Estimates, from a fitted model

For each compound: ML-estimated bulk modulus [GPa]; ML-estimated volume per atom [Å³]; ML-estimated Vickers hardness [GPa]; ML-estimated thermal conductivity [W/(m K)]
Ba2Nd(CuO2)4 | 107, 13.64, 5.5, 3.77
Zr2AlN (zirconium aluminum nitride) | 157, 16.01, 4.52, 28.3
Mo3Sb4.68Te2.32 | 105, 22.8, 4.35, 3.90
Hg(SbSe2)2 | 29.9, 27.2, 0.69, 0.61
Si0.5C0.5N2 | 70, 13.64, 10.6, 22.9
Sr0.96Eu0.04N2 | 76, 15.60, 3.63, 3.17
Cu-Ru compound Cu0.85Ru0.15 | 161, 12.15, 3.22, 30.2
Cd0.96Be0.04Te (cadmium beryllium telluride) | 42.6, 32.8, 0.78, 2.80
Mn0.98Rh0.02As (manganese rhodium arsenide) | 36.5, 17.06, 2.81, 7.7
KSiNO2 | 40.1, 15.32, 3.29, 2.22
LuSi4 (lutetium silicide) | 98, 17.67, 7.4, 22.9
CaMg2Mn2Bi2O8 | 87, 13.66, 4.75, 1.78
H4Se4ClNO6 | 24.4, 13.47, 1.32, 1.21
NbSiGaO6 | 143, 11.49, 10.9, 3.40
Se22Re | 15.6, 27.3, 0.65, 1.43
CsBr3 (cesium bromide) | 7.3, 38.1, 0.362, 0.390
InCl3 (indium chloride) | 13.4, 26.5, 0.68, 1.69
Bi6Se (bismuth selenide) | 37.7, 33.3, 0.334, 4.26
Na0.54Ca0.46Mg0.75Ti0.25Si2O6 | 107, 11.37, 9.7, 3.82
TiB3 (titanium boride) | 231, 8.36, 30.5, 72
Te0.7Ge0.3 | 21.0, 31.4, 1.25, 1.20
TbTeCl | 47.0, 28.5, 2.05, 1.43
Eu0.97Gd0.03Pd3B0.48 (europium gadolinium palladium boride) | 131, 16.42, 3.87, 15.7
Ca2VRuO6 (calcium vanadium ruthenium oxide) | 173, 11.20, 10.3, 2.95
Fe3Si0.6Au0.4 | 154, 12.47, 5.8, 11.7
K3Ru2 | 16.8, 36.7, 0.88, 15.2
PrNi2Hf2Sn | 111, 19.81, 6.9, 5.6
Ga6P | 59, 20.3, 3.59, 16.7
LiAs3 (lithium arsenide) | 30.0, 22.4, 2.83, 3.84
EuCd2HgTe4 (europium cadmium mercury telluride) | 34.4, 32.7, 1.03, 0.67
Ir0.58Rh0.36Se0.06S1.94 | 125, 16.53, 7.6, 9.9
Hg0.7Mn0.3Se (mercury manganese selenide) | 47.7, 26.7, 0.75, 0.72